Nd2TeSe2 (P-3m1, trigonal), evaluated at temperature T = 300 K
functional: ML-r²SCAN+rVV10
isotope-pure lattice thermal conductivity (LTC): 2.9 W/(m K)

SrCuTiSe3 (Cmcm, orthorhombic)
functional: ML-r²SCAN+rVV10
directionally averaged lattice thermal conductivity κ_l at 300 K for a monoisotopic composition (Peierls–Boltzmann equation, r2SCAN): 2.2 W/(m K)

Sr3Ca2Zr2PtSe6O5 (C2, monoclinic), evaluated at temperature T = 300 K
functional: ML-r2SCAN meta-GGA
isotope-pure lattice thermal conductivity (LTC): 1.8 W/(m K)

palladium(II) selenide (P42/m, tetragonal)
functional: ML-r2SCAN meta-GGA
directionally averaged lattice thermal conductivity κ_l at 300 K for a monoisotopic composition (Peierls–Boltzmann equation, r2SCAN): 11 W/(m K)

K3Ho(PO4)2 (P21/m, monoclinic), evaluated at temperature T = 300 K
functional: ML-r2SCAN meta-GGA
isotope-pure lattice thermal conductivity (LTC): 1.4 W/(m K)

CsLuZnSe3 (Cmcm)
functional: ML-r²SCAN+rVV10
directionally averaged lattice thermal conductivity κ_l at 300 K for a monoisotopic composition (Peierls–Boltzmann equation, r2SCAN): 1.8 W/(m K)

CoAl5Te3O18 (C2/m)
functional: ML-r²SCAN+rVV10
directionally averaged lattice thermal conductivity κ_l at 300 K for a monoisotopic composition (Peierls–Boltzmann equation, r2SCAN): 33 W/(m K)

ZnGa2SiO6 (P4/nmm, tetragonal), evaluated at temperature T = 300 K
functional: ML-r²SCAN+U
isotope-pure lattice thermal conductivity (LTC): 8 W/(m K)